CaSc10BPt7Au (space group P4mm, No. 99) by ML-DFT (r2SCAN) -> plasma frequency 4.2 eV
Sc6Ti22Re2Os intermetallic (space group P1, No. 1) by ML-DFT (r2SCAN) -> plasma frequency 1.4 eV
Hf3Pd12Cd intermetallic (space group P4/mmm, No. 123) by ML-DFT (r2SCAN) -> plasma frequency 3.3 eV
As4AuPd5 (space group P4/mmm) by ML-DFT (r2SCAN) -> plasma frequency 5.7 eV
Sr5Sm2CuPd4S2 (space group P-4m2, No. 115) by ML-DFT (r2SCAN) -> plasma frequency 2.6 eV
Al2RhIn4 intermetallic (space group Amm2, No. 38) by ML-DFT (r2SCAN) -> plasma frequency 4.9 eV
Hf3Ta4B8Pt (space group P-6m2) by ML-DFT (r2SCAN) -> plasma frequency 3.3 eV
CrRuRhGa intermetallic (space group F-43m, No. 216) by ML-DFT (r2SCAN) -> plasma frequency 1.0 eV
YCaZn intermetallic (space group P-1, No. 2) by ML-DFT (r2SCAN) -> plasma frequency 2.2 eV
CeZr2C3N3 (space group Pm, No. 6) by ML-DFT (r2SCAN) -> plasma energy in r2SCAN 1.6 eV
magnesium rhodium germanide Mg3Rh2Ge3 (space group Cmcm, No. 63) by ML-DFT (r2SCAN) -> plasma frequency 4.2 eV
HgFeGa4 intermetallic (space group P21/m, No. 11) by ML-DFT (r2SCAN) -> plasma frequency 3.5 eV
barium calcium chromium nitride Ba2CaCrN3 (space group I41/amd, No. 141) by ML-DFT (r2SCAN) -> plasma frequency 1.2 eV
Na6MnNb9Se20 (space group Fmm2) by ML-r2SCAN, from the Fermi surface -> mean plasma frequency 1.1 eV
La2Mn7B3 (space group R-3m) by ML-DFT (r2SCAN) -> plasma frequency 1.9 eV
lanthanum copper sulfide La2CuS4 (space group P21/m, No. 11) by ML-DFT (r2SCAN) -> plasma frequency 3.2 eV